# Learned estimates of DFT results for real and hypothetical materials (not calculations)

Compound	Method	Schottky barrier height for electrons [eV]
CuAu(101) on BaWO4(001) (scheelite structure)	ML-r²SCAN+rVV10 with HSE06 band edges	2.45
film of Au(111) on SrO(001)	ML-r²SCAN+rVV10 with HSE06 band edges	3.25
film of Rh(111) on ZnTiO₃(0001)	ML-r²SCAN+rVV10 with HSE06 band edges	2.24
film of Co(0001) on SrF₂(110)	ML-r²SCAN+rVV10 with HSE06 band edges	3.85
Ag(001) on MgTiO3(10−14) (ilmenite structure)	ML-r²SCAN+rVV10 with HSE06 band edges	1.08
film of Pt(111) on LiCl(001)	ML-r²SCAN+rVV10 with HSE06 band edges	4.85
film of RuAl(110) on Pb-terminated PbTiO₃(100)	ML-r²SCAN+rVV10 with HSE06 band edges	1.08
film of Pd(111) on SrO-terminated SrTiO₃(001)	ML-r²SCAN+rVV10 with HSE06 band edges	1.75
film of Cu(111) on Bi₂O₃(−101)	ML-r²SCAN+rVV10 with HSE06 band edges	1.50
film of CuZn(110) on SrF₂(111)	ML-r²SCAN+rVV10 with HSE06 band edges	3.59
film of Mg(0001) on KCl(110)	ML-r²SCAN+rVV10 with HSE06 band edges	2.11
film of Fe(110) on HfGeO₄(112)	ML-r²SCAN+rVV10 with HSE06 band edges	2.54
Ag(111) on SiO2(0001) (quartz structure)	ML-r²SCAN+rVV10 with HSE06 band edges	2.22
film of Cd(0001) on LaAlO₃(11−20)	ML-r²SCAN+rVV10 with HSE06 band edges	1.25
film of RuAl(110) on YAlO₃(100)	ML-r²SCAN+rVV10 with HSE06 band edges	3.28
Re(0001) on SiO2(110) (rutile structure)	ML-r²SCAN+rVV10 with HSE06 band edges	3.70
film of Cr(110) on MgSiN₂(100)	ML-r²SCAN+rVV10 with HSE06 band edges	2.78
film of Ir(111) on Sr₂TiO₄(001)	ML-r²SCAN+rVV10 with HSE06 band edges	1.28
Fe(110) on KMgF3(110) (cubic perovskite structure)	ML-r²SCAN+rVV10 with HSE06 band edges	3.24
Bi(0001) on MgF2(100) (rutile structure)	ML-r²SCAN+rVV10 with HSE06 band edges	2.29
film of Ru(0001) on CaO(001)	ML-r²SCAN+rVV10 with HSE06 band edges	2.78
film of Ag(001) on Nb₂O₅(110)	ML-r²SCAN+rVV10 with HSE06 band edges	1.12
film of Li(110) on BaF₂(111)	ML-r²SCAN+rVV10 with HSE06 band edges	1.48
film of Zn(0001) on LaAlO₃(11−20)	ML-r²SCAN+rVV10 with HSE06 band edges	1.26